Estimates, from a fitted model

Each compound, then its ML-estimated bulk modulus K [GPa]
monoclinic BaLiO₂ (C2/m) is 72
Mg₀.₃Mn₁.₇ZnO₄ is 190
strontium orthogermanate is 90
Mn₄C₂O₇(OH)₂ is 90
tetragonal Gd₂SnPd₂ (P4/mbm) is 90
MnRuO₃ is 180
Bi₂LuPrS₃Se₃ is 52
Te₁.₈Ir₀.₇₁Rh₀.₂₉ is 100